Values estimated by a neural network for possibly hypothetical materials (not calculations)

According to ML-r2SCAN with HSE06 band edges, a film of YRh2 on Ge(110) (remark: this method failed a lab check) has a Schottky barrier to the conduction band of 0.51 eV. According to ML-r2SCAN with HSE06 band edges, a film of Ni2In3 on c-BN(001) (remark: this method failed a lab check) has a Schottky barrier to the conduction band of 3.18 eV.